Calculated results with some random noise added

- monoclinic ZrO2 (P21/c), Nb on Zr's site next to interstitial H: approximate HSE06 binding energy (positive if they attract) (between neutral defects) 2.09 eV
- hexagonal boron nitride, C_B-Al_B complex: approximate HSE06 binding energy (positive if they attract) (Al_B(0) + C_B(0) → Al_B–C_B(0)) -0.05 eV
- 3C-SiC (F-43m), Al on Si's site next to O on C's site: approximate HSE06 binding energy (positive if they attract) (Fermi level at mid-gap) 1.7 eV
- ordered Hf₀.₅Zr₀.₅O₂ (Pc, #7), Ta_Hf-Mg_Hf complex, ordered mixed crystal: approximate HSE06 binding energy (positive if they attract) (Mg_Hf(-1) + Ta_Hf(+1) → Mg_Hf–Ta_Hf(0)) 0.5 eV